Surrogate-model predictions

o-HfO2 [Pca21], Nb on Hf's site next to interstitial K / ML-estimated HSE06 / energy released by the reaction Nb_Hf(0) + K_i(+1) → Nb_Hf–K_i(+1): 0.29 eV
3C-SiC [F-43m], As_C substitution next to a Cu atom at an interstitial site / surrogate HSE06 / binding energy in the neutral charge state: 0.76 eV
beta-Ga2O3 [C2/m], interstitial lithium paired with a sodium atom at an interstitial site / estimated HSE06 / binding energy for Li_i(+1) + Na_i(+1) → Li_i–Na_i(+2): -0.19 eV
w-AlN, 1NN complex of an interstitial O atom with an interstitial H atom / estimated HSE06 / binding energy (positive if they attract) (Fermi level at the conduction band's bottom): -0.67 eV